Estimates for ideal, clean interfaces

At the ML-predicted r2SCAN+rVV10 level, Hf(0001) on C(110) (diamond structure) (remark: this method failed its lab check) shows a work of separation of 5.8 J/m².
At the ML-predicted r2SCAN+rVV10 level, Co(0001) in contact with BaF<sub>2</sub>(110) (remark: this method failed a lab check: a work of adhesion's change between two substrates) shows a work of separation of 0.4 J/m².
At the ML-predicted r2SCAN+rVV10 level, Fm-3m SrO(100) on Cmcm Gd3NbO7(010) shows a work of separation of 0.9 J/m².
At the ML-predicted r2SCAN+rVV10 level, TiSi<sub>2</sub>(001) (Fddd) with a Ru(10-11) overlayer shows a work of separation of 5.4 J/m².